Neural-network predictions for real and hypothetical materials

* Sb [#166], isolated Sc impurity: ML-r2SCAN+rVV10 solution energy relative to the elemental solute -0.7 eV
* Nb, isolated Fe impurity: ML-DFT-r2SCAN solution energy relative to the elemental solute 0.4 eV